Machine-learning estimates, not calculations

3C-SiC, first-neighbour pair formed by substitutional Al on the Si site and one Be atom in place of a host Si atom
functional: surrogate HSE06
remark: shallow levels aren't counted
0/-1 charge-state transition energy above the VBM: 0.34 eV

α-quartz SiO2, As_Si substitutional defect with one Li atom in place of a host Si atom as its nearest neighbour
functional: surrogate HSE06
remark: shallow levels aren't counted
position of the +1/0 level above the VBM: 1.35 eV

monoclinic ZrO2, Ga on O's site next to N on O's site
functional: ML-estimated HSE06
remark: shallow levels aren't counted
-2/-3 thermodynamic level (from VBM): 4.58 eV

Hf0.5Zr0.5O2 in hafnia's polar orthorhombic form, with Hf and Zr in alternate (001) planes, La on Hf's site next to interstitial Cu
functional: ML-predicted HSE06
remark: shallow levels aren't counted
transition level above valence band (0/-2): 4.83 eV

monoclinic HfO2, substitutional Hf on the O sublattice beside B on the Hf site
functional: ML-estimated HSE06
remark: shallow levels aren't counted
-2/-3 level relative to the VBM: 5.17 eV

β-Ga2O3 (C2/m), N on O's site next to interstitial O
functional: estimated HSE06
remark: shallow levels aren't counted
(+2/+1) level measured from the valence band maximum: 1.83 eV

zincite (ZnO), complex of tellurium substituting for oxygen and a nitrogen atom at an interstitial site
functional: ML-estimated HSE06
remark: shallow levels aren't counted
transition level above valence band (0/-1): 1.88 eV

rutile GeO2 (P42/mnm), Be on Ge's site next to interstitial N
functional: ML-predicted HSE06
remark: shallow levels aren't counted
+2/+1 ionization level above the VBM: 0.27 eV

cubic GaAs, interstitial K beside a Ba atom occupying a Ga site
functional: ML-estimated HSE06
remark: shallow levels aren't counted
thermodynamic charge transition level (+1/0) from the valence band: 0.09 eV